A machine-learned model estimated all of the following values to approximate the stated functional; they are not calculations or measurements. Some random noise has been added.

Estimated HSE06 puts the binding energy (positive if they attract) (between neutral defects) for a pair made of Cu substituting for In and F substituting for O in bixbyite In2O3 (Ia-3, no. 206) at about 2.1 eV.
The short answer is that the estimated r2SCAN energy of segregation (dopant at the optimal interface site minus dopant in the semiconductor) for substitutional Sb on the Ge site located at the Ge(100)/amorphous La0.6Al0.4O1.5 boundary (remark: an idealized interface; a learned potential made the glass) is -0.6 eV.
When Cr at an interstitial site at the interface of ScPt (relaxed from COD 1523662) on Si(111) (remark: an idealized interface) is treated with estimated r2SCAN, the segregation energy (minimum dopant energy over interface sites minus its energy within the semiconductor) is -1.4 eV.
The estimated r²SCAN+rVV10 result for the work of separation of the interface between Ni(001) and LiF(110) containing Cr at a coverage of 0.45 ML (remark: this method failed a lab check: a work of adhesion's change between two substrates) is 1.2 J m⁻².
Note that the estimated HSE06 sequential binding energy (energy with which the preformed neutral cluster holds one further neutral interstitial) for interstitial N held at the NV complex in Ge (germanium) is 3.76 eV.
If you need the dopant segregation energy (best interface site relative to the semiconductor interior, negative if the interface is preferred) for PtAl2 on Si(110) with substitutional Mg on the Si site at the interface (remark: an idealized interface), estimated r2SCAN gives -2.95 eV.
Using estimated HSE06, we find that the total binding energy for the vacancy-dopant cluster Te2Al2V in diamond cubic Si (Fd-3m) (remark: all defects neutral) is about 7.54 eV.
